Estimated by a model fitted to DFT

Compound	Space group	Case	Method	Result
zinc-blende ZnSe	-	As_Se–V_Se pair with charge +1	ML-estimated HSE06	migration energy 1.75 eV
Y3Al5O12	Ia-3d	As migration by the interstitial mechanism, garnet, charge +5	surrogate r2SCAN	migration barrier 1.88 eV
Pt	Fm-3m	cobalt hopping via vacancies, fcc, on Pt's site, paired with a vacancy of Pt	ML-estimated r2SCAN	long-range migration barrier 1.34 eV
InP	-	-2 state of O(i), zinc-blende	estimated r2SCAN	hopping barrier for long-range diffusion 1.79 eV
cubic BN	-	interstitial Ge atoms in charge state +2	estimated HSE06	activation energy for migration 2.81 eV
ZnS	F-43m	hafnium hopping via vacancies, zinc-blende, on Zn's site, paired with a vacancy of Zn, charge -1	ML-predicted HSE06	activation energy for migration 1.76 eV
MgO	Fm-3m	Cl interstitial, q = +1, rock-salt	surrogate HSE06	migration enthalpy 1.61 eV
SiGe	F-43m	vanadium migration by the interstitial mechanism, ordered zinc-blende, charge +2	ML-predicted HSE06	migration barrier 1.51 eV
Ag	Fm-3m	vacancy-assisted Mg on Ag sites (with V_Ag), fcc	ML-predicted r2SCAN	migration enthalpy 0.59 eV
ZrO2	P21/c	Na atom at an interstitial site carrying total charge +1, monoclinic	ML-predicted r2SCAN	long-range migration barrier 2.32 eV
CdTe	F-43m	Nb interstitial, q = 0, zinc-blende	estimated r2SCAN	diffusion barrier 0.92 eV
fluorite-type NiSi2	-	Sr_Ni–V_Ni complex	ML-predicted r2SCAN	hopping barrier for long-range diffusion 3.3 eV
AlN	-	+2 state of Pd atom at an interstitial site, wurtzite	surrogate r2SCAN	rate-limiting migration barrier 1.57 eV
Ir	Fm-3m	Pd migration by the vacancy mechanism, fcc, on Ir's site, paired with a vacancy of Ir	estimated r2SCAN	migration barrier 2.48 eV
SiO2	P3221	vacancy-mediated Te_O (V_O partner) in charge state +2, α-quartz	ML-estimated r2SCAN	hopping barrier for long-range diffusion 3.94 eV
GaP	F-43m	interstitial Sb diffusion, zinc-blende, charge +2	ML-r2SCAN	hopping barrier for long-range diffusion 1.18 eV
Al2O3	R-3c	Bi interstitial, q = +3, corundum	ML-r2SCAN	diffusion barrier 3.05 eV
WSe2	P63/mmc	mobile interstitial Cr [+3], bulk 2H	ML-predicted HSE06	migration enthalpy 1.39 eV
ZnTe	F-43m	Cd in interstitial configuration [+2], zinc-blende	estimated r2SCAN	activation energy for migration 0.54 eV
Si2N2O	-	Sn(i)^+4, orthorhombic	estimated r2SCAN	migration barrier 1.39 eV
Si	Fd-3m	Ga hopping via vacancies, diamond-cubic, on Si's site, paired with a vacancy of Si, charge +1	surrogate HSE06	kinetic barrier to long-range diffusion 1.51 eV
Ni	Fm-3m	vacancy-assisted Pt on Ni sites (with V_Ni), fcc	estimated r2SCAN	rate-limiting migration barrier 1.42 eV
β-Si3N4	-	Zr_i carrying total charge 0	ML-r2SCAN	long-range migration barrier 0.68 eV
SiC	P63mc	interstitial Ca diffusion, 4H, charge +2	surrogate r2SCAN	rate-limiting migration barrier 2.33 eV
GaAs	-	+2 state of the interstitial S atom, zinc-blende	ML-estimated r2SCAN	diffusion barrier 1.21 eV
bixbyite In2O3	-	interstitial H atom with charge +1	ML-predicted r2SCAN	energy barrier for diffusion (excluding formation) 0.96 eV
Y2O3	-	Cl(O) diffusing via V(O) [+3], bixbyite	ML-HSE06	diffusion barrier 1.75 eV
Ti	P63/mmc	S on Ti moving with a neighbouring V_Ti, hcp	ML-estimated r2SCAN	long-range migration barrier 1.13 eV
WS2	P63/mmc	Ca_i^+2, bulk 2H	estimated HSE06	migration barrier 1.34 eV
GeO2	P42/mnm	interstitial C diffusion, rutile, charge 0	ML-r2SCAN	migration energy 1.8 eV
bixbyite Sc2O3	-	F_O with a neighbouring V_O with charge +1	ML-HSE06	long-range migration barrier 2.35 eV
YF3	-	-1 state of mobile interstitial Ga, orthorhombic	ML-estimated HSE06	energy barrier for diffusion (excluding formation) 0.73 eV